- tetragonal TaV2Mn intermetallic (space group I4/mmm, #139): ML-r²SCAN imaginary dielectric function ε2 (interband only) at 3 eV 24.3
- rhombohedral CaNiRhAl intermetallic (space group R3m, #160): ML-r²SCAN imaginary dielectric function ε2 (interband only) at 3 eV 8.6
- Zr4Ni3Sn2Ge2Pt3 (space group Pmma): ML-r²SCAN imaginary dielectric function ε2 (interband only) at 3 eV 16.9
- monoclinic La6Ir2In intermetallic (space group C2/m, #12): ML-r²SCAN imaginary dielectric function ε2 (interband only) at 3 eV 12.1
- Fe12Sb3Ir (space group R-3): ML-r²SCAN imaginary dielectric function ε2 (interband only) at 3 eV 13.4
- hexagonal Sr2Zn21Ni3Pd3 intermetallic (space group P-6, #174): ML-r²SCAN imaginary dielectric function ε2 (interband only) at 3 eV 11.0
- monoclinic CuHg4Au intermetallic (space group P2_1/m, #11): ML-r²SCAN imaginary dielectric function ε2 (interband only) at 3 eV 9.8
- AuGeY2 (space group Cmmm): ML-r2SCAN+rVV10 imaginary dielectric function ε2 (interband only) at 3 eV 10.2
- orthorhombic Ti2Ru3Rh3 intermetallic (space group Pmmm, #47): ML-r²SCAN imaginary dielectric function ε2 (interband only) at 3 eV 28.8
- tetragonal BaIn8 intermetallic (space group I4/mmm, #139): ML-r²SCAN imaginary dielectric function ε2 (interband only) at 3 eV 8.1
- trigonal GdMg2Bi2 intermetallic (space group P-3m1, #164): ML-r2SCAN+rVV10 imaginary dielectric function ε2 (interband only) at 3 eV 16.1
- Mg3Zr3In6Ga8Pd8 (space group Pmm2): ML-r²SCAN imaginary dielectric function ε2 (interband only) at 3 eV 14.8
- tetragonal Mg4Al2Ni21Ge6Pt7 (space group I4/mmm, #139): ML-r²SCAN imaginary dielectric function ε2 (interband only) at 3 eV 10.5
- tetragonal Ba2CuGa3Al4 intermetallic (space group P-4m2, #115): ML-r²SCAN imaginary dielectric function ε2 (interband only) at 3 eV 16.5
- monoclinic LaPd9Zn3 intermetallic (space group C2/m, #12): ML-r²SCAN imaginary dielectric function ε2 (interband only) at 3 eV 13.3
- monoclinic VCu2Bi intermetallic (space group Pm, #6): ML-r2SCAN+rVV10 imaginary dielectric function ε2 (interband only) at 3 eV 16.5